Estimated by a model fitted to DFT

estimated HSE06 run on HfSiO4 (space group I41/amd), Al on Hf's site next to Zr on Hf's site finished: fixed-charge binding energy for Al_Hf(-1) + Zr_Hf(0) → Al_Hf–Zr_Hf(-1) = 0.04 eV
ML-predicted HSE06 run on zinc-blende GaAs (space group F-43m), Si at a site normally held by Ga in the first coordination shell of In occupying one Ga site finished: stabilization energy of the pair in In_Ga(0) + Si_Ga(+1) → In_Ga–Si_Ga(+1) = 0.02 eV
ML-estimated HSE06 run on hexagonal La2O3, Li atom at an interstitial site beside Si substituting for La finished: defect-pair binding energy for Si_La(-1) + Li_i(+1) → Si_La–Li_i(0) = 0.69 eV
ML-HSE06 run on wurtzite GaN (space group P63mc), complex of Zn occupying one Ga site and Sr at a site normally held by Ga at nearest-neighbour separation finished: Fermi-level-dependent binding energy at the valence band's top = 0.78 eV
estimated HSE06 run on bixbyite In2O3, complex of Hf substituting for In and a W_In substitution finished: association energy for Hf_In(+1) + W_In(+3) + e⁻ → Hf_In–W_In(+3) = -0.53 eV
ML-HSE06 run on h-BN, first-neighbour pair formed by interstitial O and substitutional Nb on the B site finished: binding energy (positive if they attract) (Nb_B(0) + O_i(-1) → Nb_B–O_i(-1)) = 3.63 eV
surrogate HSE06 run on wurtzite ZnO, nearest-neighbour pair of the Co interstitial and Y at a site normally held by Zn finished: binding energy (positive if they attract) (Y_Zn(+1) + Co_i(+1) → Y_Zn–Co_i(+2)) = -0.51 eV
ML-predicted HSE06 run on α-quartz SiO2 (space group P3221), Ag occupying one Si site next to a single Zr atom replacing Si finished: binding energy (positive if they attract) (Fermi level at the valence band's top) = 0.69 eV
ML-HSE06 run on Si2N2O (space group Cmc21), Cl_N-Zn_Si complex finished: binding energy (positive if they attract) (between neutral defects) = 7.75 eV
surrogate HSE run on molybdenite (MoS2) (space group P6_3/mmc, no. 194), B at the Mo position adjacent to the vanadium interstitial finished: binding energy of the complex for B_Mo^2- + vanadium_i^+ -> (B_Mo-vanadium_i)^- (> 0 is attractive) = 2.79 eV
ML-predicted HSE06 run on zinc-blende ZnS (space group F-43m), Na on the Zn site next to a F_i interstitial finished: binding energy of the -1 complex = 0.59 eV
estimated HSE06 run on C-type Sc2O3, Mg at a Sc site next to substitutional Nb on the Sc sublattice finished: binding energy for Mg_Sc(-1) + Nb_Sc(0) → Mg_Sc–Nb_Sc(-1) = 0.09 eV
estimated HSE06 run on HfZrO4 (space group Pc), nearest-neighbor pair of scandium replacing a hafnium atom and a La_Hf substitution, an ordered alloy finished: binding energy (Fermi level at the host's own trapped hole's level) = 0.96 eV
ML-predicted HSE06 run on zinc-blende GaSb, complex of arsenic replacing a gallium atom and an antimony vacancy finished: energy lowering upon pairing, As_Ga(0) + v_Sb(+1) → As_Ga–v_Sb(+1) = 1.27 eV
estimated HSE06 run on θ-Al2O3, Li in place of one Al atom next to interstitial N finished: binding energy (attraction positive) for Li_Al(-2) + N_i(+1) → Li_Al–N_i(-1) = 2.07 eV
ML-HSE06 run on zinc-blende ZnSe, Mg_Zn substitution paired with oxygen in place of one selenium atom finished: fixed-charge binding energy for Mg_Zn(0) + O_Se(0) → Mg_Zn–O_Se(0) = 0.46 eV